Surrogate-model predictions

hafnon (HfSiO4), In-Ag pair (In_Si–Ag_Si) | ML-DFT-HSE06 | association energy (energy cost of separating the pair) for Ag_Si′ + In_Si′ -> (Ag_Si-In_Si)′′: 0.03 eV
monoclinic ZrO2 (P21/c, no. 14), K-Al pair (K_i–Al_Zr) | ML-estimated DFT-HSE06 | association energy (energy cost of separating the pair) for Al_Zr′ + K_i• -> (Al_Zr-K_i)×: 0.97 eV
MgO (magnesium oxide), H-In pair (H_i–In_Mg) | estimated DFT-HSE06 | association energy (energy cost of separating the pair) for In_Mg• + H_i′ -> (In_Mg-H_i)×: 0.84 eV
baddeleyite-type HfO2, vacancy-Al pair (V_Hf–Al_Hf) | ML-predicted DFT-HSE06 | association energy (energy cost of separating the pair) for Al_Hf′ + V_Hf× -> (Al_Hf-V_Hf)′: 0.77 eV
HfZrO4 (Pc), Sr on Zr's site next to interstitial Li, an ordered alloy | ML-estimated DFT-HSE06 | association energy (energy cost of separating the pair) for neutral pair from neutral constituents: 4.24 eV
3C-SiC (F-43m), C on Si's site next to Sb on C's site | surrogate DFT-HSE06 | association energy (energy cost of separating the pair) for neutral pair from neutral constituents: 1.55 eV
2H-MoS2 (P63/mmc, no. 194), Si-Ca pair (Si_S–Ca_Mo) | ML-predicted DFT-HSE06 | association energy (energy cost of separating the pair) for p-type limit, E_F = E_v: 1.79 eV
alpha-Al2O3, N-Cd pair (N_O–Cd_Al) | ML-estimated DFT-HSE06 | association energy (energy cost of separating the pair) for neutral pair from neutral constituents: 1.25 eV
zinc-blende GaAs (F-43m), Ca on Ga's site next to Si on As's site | surrogate DFT-HSE06 | association energy (energy cost of separating the pair) for p-type limit, E_F = E_v: 0.14 eV
zinc-blende ZnS, Cu-Si pair (Cu_i–Si_Zn) | ML-predicted DFT-HSE06 | association energy (energy cost of separating the pair) for Si_Zn•• + Cu_i• -> (Si_Zn-Cu_i)•••: -0.78 eV
ZnTe (zinc telluride), vacancy-Y pair (V_Te–Y_Zn) | ML-DFT-HSE06 | association energy (energy cost of separating the pair) for Y_Zn• + V_Te× -> (Y_Zn-V_Te)•: 0.68 eV
rutile TiO2 (P42/mnm), Ti vacancy paired with Ti-site K | surrogate DFT-HSE06 | association energy (energy cost of separating the pair) for neutral pair from neutral constituents: 1.27 eV
beta-Si3N4, vacancy-vacancy pair (V_Si–V_N) | ML-estimated DFT-HSE06 | association energy (energy cost of separating the pair) for V_N• + V_Si′′ -> (V_N-V_Si)′: 4.06 eV
GaSb (gallium antimonide), Si-N pair (Si_Ga–N_Sb) | ML-DFT-HSE06 | association energy (energy cost of separating the pair) for neutral pair from neutral constituents: 0.13 eV
α-quartz GeO2 (P3121), Cl on O's site next to Hf on Ge's site | ML-estimated DFT-HSE06 | association energy (energy cost of separating the pair) for Fermi level at the host's own trapped hole's level: 0.04 eV
cubic In2O3, Zn-Cd pair (Zn_In–Cd_In) | ML-DFT-HSE06 | association energy (energy cost of separating the pair) for neutral pair from neutral constituents: 0.97 eV
AlN (aluminum nitride), Zr-Al pair (Zr_Al–Al_N) | ML-estimated DFT-HSE06 | association energy (energy cost of separating the pair) for neutral pair from neutral constituents: 2.15 eV
cubic diamond (C), Cu-B pair (Cu_C–B_C) | surrogate DFT-HSE06 | association energy (energy cost of separating the pair) for B_C′ + Cu_C′ -> (B_C-Cu_C)′′: -0.27 eV
zinc-blende AlAs (F-43m), C on Al's site next to Se on As's site | ML-estimated DFT-HSE06 | association energy (energy cost of separating the pair) for C_Al′ + Se_As• -> (C_Al-Se_As)×: 1.23 eV
BN (F-43m), F on N's site next to S on N's site | surrogate DFT-HSE06 | association energy (energy cost of separating the pair) for neutral pair from neutral constituents: 1.75 eV
CuAu-I ordered InGaAs2 (P-4m2, no. 115), Na-Al pair (Na_i–Al_In), long-range-ordered alloy | ML-estimated DFT-HSE06 | association energy (energy cost of separating the pair) for neutral pair from neutral constituents: -0.09 eV
monoclinic Ga2O3, Li-Cd pair (Li_i–Cd_Ga) | ML-estimated DFT-HSE06 | association energy (energy cost of separating the pair) for Cd_Ga′ + Li_i• -> (Cd_Ga-Li_i)×: 0.63 eV
InGaZnO4 (P2/m), Si on Ga's site next to Ti on In's site, an ordered alloy | surrogate DFT-HSE06 | association energy (energy cost of separating the pair) for E_F = E_v + E_g/2: -0.21 eV
hexagonal La2O3 (P-3m1), Mg on La's site next to N on O's site | surrogate DFT-HSE06 | association energy (energy cost of separating the pair) for E_F = E_v + E_g/2: -0.14 eV
alpha-quartz SiO2 (P3221), Na on Si's site next to interstitial Cu | surrogate DFT-HSE06 | association energy (energy cost of separating the pair) for Na_Si′ + Cu_i• -> (Na_Si-Cu_i)×: 3.19 eV
Si, Cl-Ag pair (Cl_i–Ag_Si) | estimated DFT-HSE06 | association energy (energy cost of separating the pair) for p-type limit, E_F = E_v: 0.71 eV
InP (indium phosphide), Zr-B pair (Zr_In–B_In) | ML-estimated DFT-HSE06 | association energy (energy cost of separating the pair) for B_In× + Zr_In• -> (B_In-Zr_In)•: -0.02 eV
diamond-cubic Ge (Fd-3m), Al on Ge's site next to Mg on Ge's site | ML-predicted DFT-HSE06 | association energy (energy cost of separating the pair) for Al_Ge′ + Mg_Ge′′ + h⁺ -> (Al_Ge-Mg_Ge)′′: -0.45 eV
rhombohedral perovskite LaAlO3, vacancy-Ta pair (V_Al–Ta_La) | estimated DFT-HSE06 | association energy (energy cost of separating the pair) for Ta_La•• + V_Al′ -> (Ta_La-V_Al)•: 1.02 eV
zinc-blende SiGe (F-43m, no. 216), Cr-B pair (Cr_Ge–B_Si), long-range-ordered alloy | surrogate DFT-HSE06 | association energy (energy cost of separating the pair) for B_Si′ + Cr_Ge× -> (B_Si-Cr_Ge)′: 0.08 eV
zinc-blende GaP (F-43m), Sb on Ga's site next to Zn on Ga's site | estimated DFT-HSE06 | association energy (energy cost of separating the pair) for Sb_Ga•• + Zn_Ga′ -> (Sb_Ga-Zn_Ga)•: 0.69 eV
2H-WS2, Se-Ge pair (Se_S–Ge_W) | ML-DFT-HSE06 | association energy (energy cost of separating the pair) for n-type limit, E_F = E_c: -0.06 eV